AgY2PSe2 (I-4m2), Sm on Ag's site, in the growth that favours it most / ML-r2SCAN+rVV10 with HSE06 band edges (remark: further charges may be stable) / defect formation energy E^f for a mid-gap Fermi level 1.7 eV
La$_4$SnSbTe$_2$ (P2/m, No. 10) / ML-r2SCAN+rVV10 / estimated band gap 0.0 eV
Mg$_2$Ir$_6$Ge (Fm-3m, No. 225) / ML-PBEsol / bulk modulus 242 GPa
amorphous Y72Al14Ca14 oxynitride with 50% N / ML-r2SCAN+rVV10 (remark: a learned potential made the glass) / density (d) 4.6 g/cm3
(041)-oriented Y$_3$Au$_2$In$_2$ surface (Cmmm, No. 65) / ML-r²SCAN / electron work function 3.5 eV
amorphous Ta49Bi26B13Al12 oxide / ML-r2SCAN+rVV10 (remark: a learned potential made the glass) / density (d) 7.1 g/cm3
C$_4$H$_4$Cl$_6$O$_7$ (P-1, No. 2) / ML-HSE06 / estimated band gap 5.1 eV
interface between AgMg(110) and V-ended 211 MAX-type V$_2$AlC(0001) / ML-r2SCAN+rVV10 (remark: this method failed a lab check) / interface separation energy 3.1 J/m^2
Cs4KNaGa2F12 (P-1) / ML-r2SCAN+rVV10 / formation energy -3.1 eV/atom
In0.875Al0.125As/AlAs on InP(001) / ML-HSE06+SOC (remark: this method failed a lab check) / barrier height for electrons going from In$_{0.875}$Al$_{0.125}$As to AlAs 0.6 eV
glassy S57As26Ge17 / an ML model of a learned potential / mass per unit volume 2.9 g/cm3
Na3Ca2SO6 (Pna21) / ML-HSE06 / estimated band gap 3.0 eV
CdV$_2$O$_2$F$_8$ (P-1, No. 2), neutral F vacancy defect (Va$_{\mathrm{F}}$), F-rich / ML-r2SCAN+rVV10 / E$_{form}$ 3.7 eV
(001)-oriented Mg$_5$Ga$_4$ surface (C2/m, No. 12) / ML-r²SCAN / E$_{ads}$(C) from r2SCAN 3.3 eV
R-3m NaInSe$_2$(01-12)/P6$_3$/mmc MoSe$_2$(0001) stack / ML-r2SCAN+rVV10 with HSE06 band edges / barrier height for holes going from NaInSe$_2$ to MoSe$_2$ -1.2 eV
MnSnF$_4$ (P-1, No. 2) / ML-r2SCAN+U and HSE06 / high-frequency relative permittivity 3.0
BaYIn$_2$AuO$_5$ (P-1, No. 2) / ML-HSE06 / static ε$_r$ 15
LaIr$_5$ on top of AlSb(001) / ML-r2SCAN with HSE06 band edges (remark: this method failed a lab check) / n-type Schottky barrier height 0.8 eV
(001)-oriented CaMnTiN$_3$ surface (C2/c, No. 15), from the bulk band edges / ML-r²SCAN / IP 3.6 eV
Nb$_3$Ga$_2$ on top of GaAs(110) / ML-r²SCAN / interfacial energy σ 1.1 J/m^2
Nb$_2$RuTe$_6$ (P-6m2, No. 187) / ML-HSE06 / estimated band gap 0.0 eV
TiPtGa$_2$ (Cmcm, No. 63) / ML-r²SCAN / bulk modulus 156 GPa
Al$_3$Ge$_2$Rh$_3$Se$_2$ (I4/mmm, No. 139) / ML-r²SCAN / formation energy -0.7 eV/atom
CdCaO2 (R3m) / ML-r²SCAN / electron band mass 0.3 m0